* InGaPtCN2 (R3), interstitial Ca, in the growth that favours it most: ML-r2SCAN with HSE06 band edges (remark: further charges may be stable) formation energy ΔEf with the Fermi level at the center of the bandgap 3.28 eV
* SrCu2Si3F18 (P-1): ML-r2SCAN formation enthalpy -3.16 eV atom⁻¹
* CsSe3S3 (C2/c): ML-r2SCAN+rVV10 modulus of rigidity (G) 5.5 GPa
* Ca3Ga2O6 (P1): ML-r2SCAN clamped-ion permittivity ε∞ computed with the r2SCAN functional 3.29